# Predictions of a model fitted to DFT for materials that may not exist

ML-r2SCAN+rVV10 run on amorphous Si56Al23Y21 oxide (remark: a learned potential made the glass) finished: E-modulus = 86 GPa
ML-r²SCAN run on amorphous iron-cobalt-boron alloy (60 at.% Fe, 22 at.% Co and 18 at.% B) (remark: a learned potential made the glass; the modulus is about 15% above a fully relaxed glass's) finished: E-modulus = 173 GPa